Surrogate-model predictions

surrogate r2SCAN+rVV10 gives P6$_3$/mmc Mo$_2$GaC (0001) covered by P4/mbm Ta$_3$B$_2$ (111) an interface separation energy of 5.6 J/m^2.
surrogate r2SCAN+rVV10 gives P4$_2$/nmc ZrO$_2$ (100) covered by P6$_3$/m Nb$_3$Te$_4$ (10-10) (remark: this method failed a lab check: work of separation) an interface separation energy of 1.5 J/m^2.